Estimates, from a fitted model

For each compound: ML-estimated elastic constant C12 [GPa]; ML-estimated indentation hardness [gigapascals]; ML-estimated thermal conductivity [W/(m K)]
Cs₃CoF₆ 20.8 1.88 0.90
Na0.4Nd0.6 15.5 0.64 7.5
La1.81Sr0.19CuO4 86 6.8 2.80
Ag₀.₉₉Au₀.₀₁ 92 1.10 418
Fe₀.₆₇Ni₀.₃₃ 109 1.94 70
BaAgF₃ 45.4 1.33 1.19
GeC 114 24.4 536
Y₀.₁₉Pt₀.₈₁O₁.₉₀₉ 179 11.9 10.0